Read every value below as a machine-learned estimate of what the stated method would give, not as a calculation or measurement. Some random noise has been added.

The value we adopt for the ML-predicted HSE06 pair dissociation energy (energy needed to split the neutral pair into isolated neutral defects) of As occupying one Sn site and a single vanadium interstitial side by side in SnO is about 2.8 eV.
Density functional theory with ML-predicted r2SCAN puts the interface segregation energy (referenced to the dopant inside the semiconductor, negative if the best interface site attracts it) for the Li/Ge(001) interface with an interstitial Zn atom (remark: an idealized interface) at about -2.1 eV.
For the complex formed when the Cu_i defect joins the Al2V cluster in germanium, we find the ML-predicted HSE06 trapping energy (energy released when the neutral cluster binds one more neutral interstitial) to be 2.3 eV.
The ML-predicted HSE06 defect-defect binding energy for Sc at an interstitial site paired with B at a site normally held by Si at nearest-neighbour distance in silicon (remark: all defects neutral) is about 1.55 eV.
With ML-predicted r2SCAN, the interfacial dopant segregation energy for P occupying one Si site at the plane of contact between Re and Si(001) (remark: an idealized interface) is -0.7 eV.
With ML-predicted r2SCAN, the dopant segregation energy (best interface site relative to the semiconductor interior, negative if the interface is preferred) for a single In atom replacing Si at the interface that SiGe(001) forms with amorphous Ti0.8B0.2O1.63N0.18 (remark: an idealized interface; a learned potential made the glass) is -0.79 eV.
With the ML-predicted r2SCAN functional, the bulk-to-interface transfer energy (dopant energy at the best interface site minus that in the semiconductor) for one Ge atom in place of a host Si atom at the buried interface of VNi3 (relaxed from COD 1537762)-covered Si(110) (remark: an idealized interface) works out to 0.1 eV.
Next is pseudobrookite-type Ta3N5(110) coated with Ag(111), with Cr at an areal density of 6.2 nm^-2 at the boundary (remark: not checked against measurements), where ML-predicted r2SCAN puts the relaxed work of separation at 1.36 J/m2.
According to ML-predicted HSE06, the complex binding energy (sum of the two neutral formation energies minus that of the neutral pair) for GaP with one Cu atom in an interstitial position sitting right next to the Ag_i defect equals 0.6 eV.
According to ML-predicted HSE06, the binding energy (cost of moving the two defects far apart, all species neutral) for interstitial Cu in the first coordination shell of an interstitial vanadium atom in bulk 2H-MoS2 equals about 0.17 eV.
The ML-predicted HSE06 prediction for the pairwise binding energy of one Nb atom in place of a host Ge atom adjacent to interstitial F in Ge (Fd-3m) (remark: all defects neutral) is 2.1 eV.
Our ML-predicted r2SCAN estimate of the dopant segregation energy for S at a site normally held by Si at the Ba/SiGe(110) interface (remark: an idealized interface) is -3.3 eV.
Property: dopant segregation energy (best interface site relative to the semiconductor interior, negative if the interface is preferred); system: As substituting for Ge located at the Ge(001)/LaGe boundary (remark: an idealized interface); ML-predicted r2SCAN value: about -1.4 eV.
For the pairing energy (isolated neutral defects minus neutral pair, positive if bound) of a single F adatom immediately neighbouring an added O atom on top of the layer in monolayer WS2, ML-predicted HSE06 yields 1.1 eV.
Turning to Ga occupying one Al site paired with one B atom in place of a host Al atom at nearest-neighbour distance in AlAs (F-43m), the ML-predicted HSE06 association energy (energy released on pairing, with all species neutral) amounts to about 0.30 eV.
